Estimates for ideal, clean interfaces

hexagonal Ho(0001)/tetragonal Mo5Si3(101) junction by ML-r²SCAN+rVV10 -> interfacial work of separation 3.61 J m-2